Task: estimate the ML-r2SCAN and r2SCAN+rVV10 result for BiSF [Pbca, No. 61].
Answer: static dielectric constant 57.3